{"compound": "InYCa2Te5 (100) surface", "space_group": "Cmc2_1, No. 36", "system": "from the bulk band edges", "method": "ML-DFT-HSE06", "VBM depth below vacuum [eV]": 5.3}
{"compound": "face-centered cubic Au(111)/layered hexagonal MgMoN2(10-10) stack", "method": "ML-r²SCAN+rVV10 with HSE06 band edges", "remark": "this method failed a lab check", "electron injection barrier [eV]": 1.5}
{"compound": "amorphous Si0.93B0.07O0.983N0.655", "method": "ML-r²SCAN+rVV10", "remark": "a learned potential made the glass", "elastic modulus [GPa]": 131}
{"compound": "AgInW2O8", "space_group": "C2/c", "system": "interstitial H", "method": "ML-r²SCAN with HSE06 band edges", "remark": "further charges may be stable", "charge-state transition level (+1/0) referenced to the VBM [eV]": 2.7}
{"compound": "MoB2O6", "space_group": "P2_1, No. 4", "method": "ML-r²SCAN+U", "electron effective mass [m_e]": 4}
{"compound": "NaGePN3", "space_group": "Pccm", "method": "ML-DFT-r2SCAN", "electron effective mass [m_e]": 0.8}
{"compound": "Gd3AlNiCo3 (10-11) surface", "space_group": "R3, No. 146", "method": "ML-RPBE", "ΔE_O (RPBE) [eV]": -2.0}
{"compound": "Pd3Ca", "space_group": "Pm-3m, No. 221", "method": "ML-DFT-r2SCAN", "bulk resistivity at room temperature [micro-ohm cm]": 13}
{"compound": "SeF7B (0001) surface", "space_group": "P3m1, No. 156", "method": "ML-r²SCAN+rVV10", "surface energy γ [J/m²]": 0.1}
{"compound": "C12H21NO", "space_group": "P2_1, No. 4", "system": "neutral vacant O site, O-rich", "method": "ML-r²SCAN+rVV10", "energy of formation [eV]": 3.3}
{"compound": "Zn0.0625Cd0.5625Mg0.375Te/CdTe on CdTe(001)", "method": "ML-HSE06+SOC", "remark": "this method failed a lab check", "conduction-band edge of CdTe above that of Zn0.0625Cd0.5625Mg0.375Te [eV]": -0.4}
{"compound": "amorphous La62Al23Sr15 oxide", "method": "ML-r²SCAN+rVV10", "remark": "a learned potential made the glass", "elastic modulus [GPa]": 78}
{"compound": "amorphous Ge28Sb18Nb54", "method": "ML-r²SCAN+rVV10", "remark": "a learned potential made the glass", "elastic modulus [GPa]": 112}
{"compound": "Bi3Sb4Te3Se9", "space_group": "P2_1/c, No. 14", "method": "ML-DFT-HSE06", "predicted band-gap energy [eV]": 0.3}
{"compound": "Sn4Na2O9", "space_group": "P-3c1, No. 165", "system": "neutral vacant O site, O-rich", "method": "ML-DFT-r2SCAN", "energy of formation [eV]": 4.1}
{"compound": "Tb3As2Te", "space_group": "Immm", "system": "(105) surface", "method": "ML-DFT-r2SCAN", "electron work function [eV]": 3.1}